β-AlIn0.5Ga0.5O3/β-Al1.5In0.25Ga0.25O3 on β-Ga2O3(010) by an ML model of a dielectric-dependent hybrid+SOC (remark: this method failed a lab check) => electron barrier from the first layer into the second 1.0 eV
ZnPt5Si (P4/mmm), (001) surface by ML-DFT-r2SCAN => work function 5.1 eV
cubic Lu₅TiNb₆SnPb₃ (Pm3̄, #200), (211) surface by ML-DFT-r2SCAN => work function 3.5 eV
Zr₂₅Si₄Al₂.₄Ti₂.₄O₆₆.₃ glass by ML-r²SCAN with HSE06's shift (remark: a learned potential made the glass; this method failed a lab check) => estimated Tauc gap 4.7 eV
HfSiS/single-layer WSSe (Se side down) junction by ML-r²SCAN+rVV10 with HSE06 band edges (remark: this method failed a lab check) => electron barrier 1.5 eV
monoclinic Ag₄AuIn (C2/m, #12) by ML-DFT-r2SCAN => bulk modulus 103 GPa
Ni(001)/LiYF₄(101) (scheelite type) by ML-r²SCAN+rVV10 with HSE06 band edges => electron barrier 4.1 eV
amorphous Zr59Co20B12Ti9 by ML-DFT-r2SCAN (remark: a learned potential made the glass; the modulus is about 15% above a fully relaxed glass's) => Young's modulus 85 GPa
tetragonal Mn₄OF₆ (P4₂/nmc, #137) by ML-r²SCAN+U and HSE06 => electronic permittivity 2.6
tetragonal Zr₂MnCo₅B₂ (P4/mbm, #127), (311) surface by ML-RPBE => adsorption energy of N by RPBE -1.6 eV
ZnO(0001̄) covered by IrSi by ML-r²SCAN with HSE06 band edges (remark: this method failed a lab check) => electron barrier 0.2 eV
BaSm2ZnO5 (Pnma), at 300 K by ML-DFT-r2SCAN => isotopically pure lattice thermal conductivity 2.7 W/(m K)
rhombohedral La₂(CN₂)₃ (R3̄c, #167), (011̄2) surface by ML-DFT-r2SCAN => ionization energy 5.8 eV
P6/mmm SrAg₅(112̄1) on a P4/nmm BiOF(001) substrate by ML-r²SCAN+rVV10 (remark: this method failed a lab check) => work of separation 0.7 J/m²
rhombohedral Sr₃CdPdO₆ (R3̄c, #167) by ML-DFT-r2SCAN => formation energy -2.2 eV/atom
K2LiGaAs2 (Cmce), interstitial As by ML-r²SCAN+rVV10 with HSE06 band edges (remark: further charges may be stable) => transition level above valence band (0/-1) 0.9 eV
Zn3Ga2Te6 (C2) by ML-r²SCAN+U => formation energy -0.5 eV/atom
orthorhombic GaSi₄Pt₉ (Fmmm, #69) by ML-DFT-r2SCAN => shear modulus 58 GPa
hexagonal NbTa₂ (P6₂22, #180), (101̄1) surface by ML-DFT-r2SCAN => surface energy 2.7 J/m2
Ag11Si12O36 (C2) by ML-r²SCAN+U => formation energy -1.9 eV/atom
orthorhombic CsYCdS₃ (Cmcm, #63) by ML-r²SCAN+rVV10 (remark: without LO-TO splitting) => highest zone-center phonon frequency 322 cm-1
Pm3̄m CsCl(110) on a R3̄m Ti₅Al₂C₃(0001) substrate by ML-r²SCAN+rVV10 (remark: this method failed a lab check) => work of separation 1.0 J/m²
tetragonal Hf₄ScPd₂Pt₁₉ (P4/mmm, #123) by ML-DFT-r2SCAN => estimated band gap 0.0 eV
Si₁₈.₈Ta₈.₂La₅.₉O₆₇.₁ glass by ML-DFT-HSE06 (remark: a learned potential made the glass) => estimated gap with tail states 5.3 eV